ML-r2SCAN+rVV10 predicts that amorphous 80.2SiO2–12B2O3–7.8Al2O3 (mol%) (remark: a learned potential made the glass) has a Young's modulus of 59 GPa.
ML-r2SCAN+rVV10 predicts that GeP (#167) has an estimated band gap of 0.35 eV.